Machine-learning estimates, not calculations

| compound | space group | system | method | remark | result |
|---|---|---|---|---|---|
| rhombohedral lanthanum aluminate | - | complex formed by substitutional Ga on the Al site and substitutional B on the La site ($\mathrm{Ga_{Al}}$–$\mathrm{B_{La}}$) | ML-predicted HSE06 | shallow levels aren't counted | triple donor level (2+/3+) above E$_{v}$ 0.17 eV |
| diamond-cubic germanium | - | complex formed by a Cl interstitial defect and a substitutional S impurity ($\mathrm{Cl_{i}}$–$\mathrm{S_{Ge}}$) | ML-predicted HSE06 | - | E$_{bind}$ (neutral defects, positive if bound) 1.64 eV |
| carbon | Fd$\bar{3}$m | complex formed by a substitutional Te impurity and a substitutional Mg impurity ($\mathrm{Te_{C}}$–$\mathrm{Mg_{C}}$) | ML-HSE06 | - | E$_{bind}$ (neutral defects, positive if bound) 6.77 eV |
| zinc blende aluminum arsenide | - | Li–vacancy pair moving on the Al sublattice, q = -5 | ML-estimated HSE06 | - | migration barrier 1.75 eV |
| bixbyite In2O3 | Ia-3 | Ca on In's site next to Cu on In's site | estimated HSE06 | - | E$_{bind}$ (($\mathrm{Ca_{In}}$-$\mathrm{Cu_{In}}$)$^{2-}$ from $\mathrm{Ca_{In}}^{-}$ + $\mathrm{Cu_{In}}^{-}$, positive if bound) -0.1 eV |
| alpha-Al2O3 | R-3c | Mo on Al's site next to Y on Al's site | ML-predicted HSE06 | - | E$_{bind}$ (($\mathrm{Mo_{Al}}$-$\mathrm{Y_{Al}}$)$^{3-}$ from $\mathrm{Mo_{Al}}^{2-}$ + $\mathrm{Y_{Al}}^{0}$ + e⁻, positive if bound) 0.66 eV |
| monoclinic zirconia | - | complex formed by substitutional Li on the Zr site and substitutional La on the Zr site ($\mathrm{Li_{Zr}}$–$\mathrm{La_{Zr}}$) | ML-predicted HSE06 | shallow levels aren't counted | donor level (0/+) above E$_{v}$ 0.59 eV |
| low quartz (silica) | - | complex formed by substitutional Br on the O site and substitutional B on the Si site ($\mathrm{Br_{O}}$–$\mathrm{B_{Si}}$) | ML-estimated HSE06 | shallow levels aren't counted | transition level (2-/0) above E$_{v}$ 7.12 eV |
| SiC | P63mc | Au migration by the vacancy mechanism, 4H, on C's site, paired with a vacancy of C, charge +1 | surrogate HSE06 | - | migration barrier 4.17 eV |
| ZB gallium arsenide | - | complex formed by a Mn interstitial defect and substitutional Mg on the Ga site ($\mathrm{Mn_{i}}$–$\mathrm{Mg_{Ga}}$) | surrogate HSE06 | shallow levels aren't counted | donor level (0/+) above E$_{v}$ 0.69 eV |
| monoclinic HfO2 | P21/c | Fe on Hf's site next to a vacancy of Hf | ML-predicted HSE06 | shallow levels aren't counted | transition level (6-/5-) below E$_{c}$ 1.38 eV |
| CuAu-type In$_{0.5}$Ga$_{0.5}$As | - | complex formed by substitutional Te on the As site and substitutional Cd on the Ga site ($\mathrm{Te_{As}}$–$\mathrm{Cd_{Ga}}$), an ordered alloy | ML-predicted HSE06 | - | E$_{bind}$ (($\mathrm{Cd_{Ga}}$-$\mathrm{Te_{As}}$)$^{0}$ from $\mathrm{Cd_{Ga}}^{-}$ + $\mathrm{Te_{As}}^{+}$, positive if bound) 0.4 eV |
| diamond cubic silicon | Fd$\bar{3}$m | complex formed by a Li interstitial defect and a substitutional S impurity ($\mathrm{Li_{i}}$–$\mathrm{S_{Si}}$) | estimated HSE06 | shallow levels aren't counted | donor level (0/+) above E$_{v}$ 1.05 eV |
| hafnium silicate | I4$_{1}$/amd | complex formed by substitutional Re on the Si site and substitutional Ga on the Hf site ($\mathrm{Re_{Si}}$–$\mathrm{Ga_{Hf}}$) | ML-predicted HSE06 | shallow levels aren't counted | donor level (0/+) above E$_{v}$ 3.16 eV |
| β-Ga2O3 | C2/m | Lu on Ga's site next to a vacancy of O | ML-HSE06 | - | E$_{bind}$ (($\mathrm{Lu_{Ga}}$-$\mathrm{V_{O}}$)$^{2+}$ from $\mathrm{Lu_{Ga}}^{0}$ + $\mathrm{V_{O}}^{2+}$, positive if bound) 0.12 eV |
| zinc blende indium phosphide | - | complex formed by an O interstitial defect and substitutional S on the P site ($\mathrm{O_{i}}$–$\mathrm{S_{P}}$) | ML-HSE06 | - | E$_{bind}$ (neutral defects, positive if bound) 0.14 eV |
| disilicon dinitride oxide | Cmc2$_{1}$ | complex formed by a Si vacancy and substitutional Ca on the Si site ($\mathrm{V_{Si}}$–$\mathrm{Ca_{Si}}$) | ML-predicted HSE06 | shallow levels aren't counted | double acceptor level (2-/-) below E$_{c}$ 3.51 eV |
| wurtzite zinc oxide | - | Pd diffusing interstitially, q = +3 | estimated r²SCAN | - | migration barrier 0.93 eV |
| wurtzite aluminum nitride | - | complex formed by a Li interstitial defect and substitutional Ga on the Al site ($\mathrm{Li_{i}}$–$\mathrm{Ga_{Al}}$) | ML-HSE06 | shallow levels aren't counted | transition level (-/+) below E$_{c}$ 0.33 eV |
| zinc blende Si$_{0.5}$Ge$_{0.5}$ | - | complex formed by a Ge vacancy and substitutional Ru on the Ge site ($\mathrm{V_{Ge}}$–$\mathrm{Ru_{Ge}}$), an ordered alloy | ML-predicted HSE06 | - | E$_{bind}$ (Fermi level in the middle of the gap, positive if bound) 1.38 eV |
| wurtzite GaN | P63mc | C on N's site next to Y on Ga's site | estimated HSE06 | shallow levels aren't counted | transition level (3+/5+) below E$_{c}$ 3.17 eV |
| ordered Hf$_{0.5}$Zr$_{0.5}$O$_{2}$ | Pc | complex formed by a H interstitial defect and substitutional Na on the Hf site ($\mathrm{H_{i}}$–$\mathrm{Na_{Hf}}$), an ordered alloy | ML-estimated HSE06 | shallow levels aren't counted | double donor level (+/2+) above E$_{v}$ 0.55 eV |
| 2H-molybdenum disulfide | P6$_{3}$/mmc | complex formed by a S vacancy and substitutional Ga on the Mo site ($\mathrm{V_{S}}$–$\mathrm{Ga_{Mo}}$) | surrogate HSE06 | - | E$_{bind}$ (($\mathrm{Ga_{Mo}}$-$\mathrm{V_{S}}$)$^{2-}$ from $\mathrm{Ga_{Mo}}^{2-}$ + $\mathrm{V_{S}}^{0}$, positive if bound) 0.78 eV |
| cuprite (cuprous oxide) | - | complex formed by an O vacancy and substitutional F on the O site ($\mathrm{V_{O}}$–$\mathrm{F_{O}}$) | surrogate HSE06 | - | E$_{bind}$ (($\mathrm{F_{O}}$-$\mathrm{V_{O}}$)$^{+}$ from $\mathrm{F_{O}}^{+}$ + $\mathrm{V_{O}}^{0}$, positive if bound) -0.08 eV |